Estimates for ideal, clean interfaces

{"compound": "F-43m GaAs(100) on P-4m2 Ga2AsP(001) [zincblende (100)]", "method": "estimated r²SCAN+rVV10", "work of separation per unit area [J/m²]": 2.81}
{"compound": "Zr₃O(0001) (R3̄c) deposited on RbAu(110) (Pm3̄m)", "method": "estimated r²SCAN+rVV10", "remark": "this method failed a lab check: work of separation", "work of separation per unit area [J/m²]": 1.77}
{"compound": "Cmcm TiSi2(001) on P63/mmc Ru(10-11)", "method": "estimated r²SCAN+rVV10", "work of separation per unit area [J/m²]": 4.81}
{"compound": "Fe(110) (Im3̄m) deposited on Ta₃N₅(001) (Cmcm)", "method": "estimated r²SCAN+rVV10", "remark": "this method failed a lab check: work of separation", "work of separation per unit area [J/m²]": 2.72}
{"compound": "ScAl₃C₃(0001) (P6₃/mmc) deposited on Ba₃V₂O₈(0001) (R3̄m)", "method": "estimated r²SCAN+rVV10", "work of separation per unit area [J/m²]": 1.62}
{"compound": "TiRu(100) (Pm3̄m) deposited on HgF₂(110) (Fm3̄m)", "method": "estimated r²SCAN+rVV10", "remark": "this method failed a lab check: work of separation", "work of separation per unit area [J/m²]": 5.27}
{"compound": "TiGa₃(112) (I4/mmm) deposited on Cu₃Al(001) (Pmmn)", "method": "estimated r²SCAN+rVV10", "work of separation per unit area [J/m²]": 2.67}
{"compound": "MoO₂(101) (P4₂/mnm) deposited on NbSb₂(201̄) (C2/m)", "method": "estimated r²SCAN+rVV10", "work of separation per unit area [J/m²]": 1.16}